Machine-learning estimates for known or invented materials:

ML-r2SCAN+rVV10 shifted to the HSE06 gap gives La4N2Te3 (No. 12) a long-wavelength birefringence of 0.14.
ML-r2SCAN+U shifted to the HSE06 gap predicts that FeBaBiO5 (No. 14) has a long-wavelength birefringence of 0.08.
ML-r2SCAN+U shifted to the HSE06 gap predicts that W2CuO6 (No. 2) has a long-wavelength birefringence of 0.5.
ML-r2SCAN+rVV10 shifted to the HSE06 gap gives PuCe2Rb3Se6 (No. 12) a long-wavelength birefringence of 0.13.
ML-r2SCAN+rVV10 shifted to the HSE06 gap gives LiK2Br5 (No. 107) a long-wavelength birefringence of 1.0.
ML-r2SCAN+U shifted to the HSE06 gap predicts that Zn2LiNa3F8 (No. 2) has a long-wavelength birefringence of 0.009.
ML-r2SCAN+rVV10 shifted to the HSE06 gap gives La4N2O3 (C2/m) a long-wavelength birefringence of 0.08.
ML-r2SCAN shifted to the HSE06 gap predicts that V9Ti2LiCl2O23 (No. 15) has a long-wavelength birefringence of 0.26.
ML-r2SCAN shifted to the HSE06 gap gives NiSiSeO6 (No. 149) a long-wavelength birefringence of 0.06.
ML-r2SCAN+rVV10 shifted to the HSE06 gap predicts that BeRb2GeTe4 (No. 121) has a long-wavelength birefringence of 0.26.
ML-r2SCAN+rVV10 shifted to the HSE06 gap predicts that PtC10N4H4S4Cl2 (P-1) has a long-wavelength birefringence of 1.0.
ML-r2SCAN shifted to the HSE06 gap predicts that CsAuF6 (R-3) has a long-wavelength birefringence of 0.010.
ML-r2SCAN shifted to the HSE06 gap + SOC gives La2O2ICl (No. 14) a long-wavelength birefringence of 0.06.
ML-r2SCAN+U shifted to the HSE06 gap predicts that Zr5CaBa4O15 (No. 123) has a long-wavelength birefringence of 0.0020.
ML-r2SCAN shifted to the HSE06 gap gives CaZrWO6 (P312) a long-wavelength birefringence of 0.15.
ML-r2SCAN shifted to the HSE06 gap predicts that BiZnAl2O6 (C2/c) has a long-wavelength birefringence of 0.4.
ML-r2SCAN shifted to the HSE06 gap gives Ag3InI6O18 (No. 2) a long-wavelength birefringence of 0.11.
ML-r2SCAN+rVV10 shifted to the HSE06 gap predicts that YRbSb2Se6 (No. 44) has a long-wavelength birefringence of 0.5.
ML-r2SCAN+rVV10 shifted to the HSE06 gap predicts that Cs2Ge3 (No. 69) has a long-wavelength birefringence of 0.3.
ML-r2SCAN+U shifted to the HSE06 gap predicts that CrMg2F6 (No. 136) has a long-wavelength birefringence of 0.012.
ML-r2SCAN shifted to the HSE06 gap gives Li4K2O3 (No. 139) a long-wavelength birefringence of 0.018.
ML-r2SCAN+rVV10 shifted to the HSE06 gap gives ordered SiTe0.5S1.5 (No. 6) a long-wavelength birefringence of 0.3.
ML-r2SCAN shifted to the HSE06 gap gives CaPt(AsO4)2 (P-3) a long-wavelength birefringence of 0.06.
ML-r2SCAN+rVV10 shifted to the HSE06 gap predicts that RuN5H12OCl3 (No. 107) has a long-wavelength birefringence of 0.08.
ML-r2SCAN+rVV10 shifted to the HSE06 gap predicts that AlZn2O2N (No. 29) has a long-wavelength birefringence of 0.026.
ML-r2SCAN+rVV10 shifted to the HSE06 gap predicts that C2H6N2O (No. 129) has a long-wavelength birefringence of 0.12.
ML-r2SCAN+rVV10 shifted to the HSE06 gap gives Sn2SeO3 (No. 2) a long-wavelength birefringence of 0.19.
ML-r2SCAN+rVV10 shifted to the HSE06 gap predicts that Ba8Te3Se3S2 (No. 63) has a long-wavelength birefringence of 0.010.
ML-r2SCAN shifted to the HSE06 gap predicts that CuCe3GeS7 (No. 173) has a long-wavelength birefringence of 0.03.
ML-r2SCAN+rVV10 shifted to the HSE06 gap predicts that HgH6Mo4O16 (No. 14) has a long-wavelength birefringence of 0.10.
ML-r2SCAN shifted to the HSE06 gap gives WScN3 (No. 11) a long-wavelength birefringence of 0.19.
ML-r2SCAN shifted to the HSE06 gap predicts that MgNaBS3 (No. 146) has a long-wavelength birefringence of 0.20.